Approximate values from a learned model (not simulated directly).

When Rb2KCaF5 (P21/c, monoclinic) is calculated with ML-DFT-r2SCAN, the longitudinal sound speed is 4.0 km/s.

We ran ML-DFT-r2SCAN on Y2O (Pnnm, orthorhombic) and found that its longitudinal sound speed is 5.3 km/s.

When CuNi2O2 (I4/mmm, tetragonal) is calculated with ML-DFT-r2SCAN, the longitudinal sound speed is 5.5 km/s.

When TiMn5(PO4)6 (P1, triclinic) is calculated with ML-r2SCAN+U, the longitudinal sound speed is 7.5 km/s.

When CaGeSe2 (P4/nmm, tetragonal) is calculated with ML-r2SCAN+rVV10, the longitudinal sound speed is 4.6 km/s.

We ran ML-DFT-r2SCAN on Th4Al3Sb (Pmm2, orthorhombic) and found that its longitudinal sound speed is 4.0 km/s.

We ran ML-DFT-r2SCAN on Au3NbRu2 (P4/mmm, tetragonal) and found that its longitudinal sound speed is 4.2 km/s.

When ScZrFeRh2 (C2/m, monoclinic) is calculated with ML-DFT-r2SCAN, the longitudinal sound speed is 5.3 km/s.

We ran ML-DFT-r2SCAN on CuAg (P4/mmm) and found that its longitudinal sound speed is 4.1 km/s.

When GaCo6Sn4 (R32) is calculated with ML-DFT-r2SCAN, the longitudinal sound speed is 4.7 km/s.

When YMoF6 (Fm-3m, cubic) is calculated with ML-r2SCAN+U, the longitudinal sound speed is 6.3 km/s.

When GdBeSn (P63/mmc, hexagonal) is calculated with ML-DFT-r2SCAN, the longitudinal sound speed is 4.6 km/s.

When Li5Ca4Ce5 (C2/m) is calculated with ML-DFT-r2SCAN, the longitudinal sound speed is 3.3 km/s.

We ran ML-r2SCAN+rVV10 on TaAsSe5 (P21/m) and found that its longitudinal sound speed is 3.0 km/s.

We ran ML-DFT-r2SCAN on gadolinium trihydride (Pnma, orthorhombic) and found that its longitudinal sound speed is 4.7 km/s.

When BaLa2SbAs (I4/mmm, tetragonal) is calculated with ML-DFT-r2SCAN, the longitudinal sound speed is 3.6 km/s.

When Nd5FeNi2SnSb2 (P4/mbm, tetragonal) is calculated with ML-DFT-r2SCAN, the longitudinal sound speed is 3.9 km/s.

When C16H16CdO10S (C2, monoclinic) is calculated with ML-r2SCAN+rVV10, the longitudinal sound speed is 3.7 km/s.

When YZn4Ni6Ge2O (Amm2, orthorhombic) is calculated with ML-DFT-r2SCAN, the longitudinal sound speed is 5.2 km/s.

When Li4MgGa2 (Cmmm, orthorhombic) is calculated with ML-DFT-r2SCAN, the longitudinal sound speed is 5.1 km/s.

We ran ML-DFT-r2SCAN on SrMg12 (I4/mmm, tetragonal) and found that its longitudinal sound speed is 6.0 km/s.

We ran ML-r2SCAN+U+rVV10 on K6Fe2O5 (Cm, monoclinic) and found that its longitudinal sound speed is 4.5 km/s.

We ran ML-r2SCAN+rVV10 on Sr2TaS2 (P4/nmm, tetragonal) and found that its longitudinal sound speed is 4.5 km/s.

When BiGaIrO6 (I-4m2, tetragonal) is calculated with ML-DFT-r2SCAN, the longitudinal sound speed is 5.3 km/s.